Estimated by a model fitted to DFT

Crystal; Symmetry; Case; Theory; Result
4H-silicon carbide; -; Si_C-Mg_Si complex; estimated HSE06; E_b (neutral pair from neutral constituents, isolated defects minus complex) 1.42 eV
α-aluminum oxide; No. 167; Cu_i-Br_O complex; ML-estimated HSE06; E_b (Br_O⁺ + Cu_i³⁺ → (Br_O–Cu_i)⁴⁺, isolated defects minus complex) -0.73 eV
gallium nitride (GaN); -; Sc_Ga-Lu_Ga complex; ML-predicted HSE06; E_b (Lu_Ga⁰ + Sc_Ga⁰ → (Lu_Ga–Sc_Ga)⁰, isolated defects minus complex) -0.01 eV
monoclinic hafnia; No. 14; Li_i-Ta_Hf complex; estimated HSE06; E_b (E_F = E_v + E_g/2, isolated defects minus complex) -0.13 eV